Crystal & Symmetry & Method & Result \\
\hline
CaIn2Sc10O19 & C2 & ML-DFT-r2SCAN & bulk modulus B 168 GPa \\
Co2AlS3 & P63/mmc & ML-r2SCAN+rVV10 & predicted band gap 0.00 eV \\
NaSr3Gd(AsO4)3F & P-3 & ML-r2SCAN and HSE06 & ε∞ 2.84 \\
Pb5Hf3Ti2O15 & Cm & ML-DFT-r2SCAN & enthalpy of formation -2.67 eV atom⁻¹ \\